Learned estimates of DFT results for possibly hypothetical materials:

compound & symmetry & method & r2SCAN gap without SOC [eV] \\
\hline
At2ClIn & P1, triclinic & ML-r2SCAN meta-GGA & 1.58 \\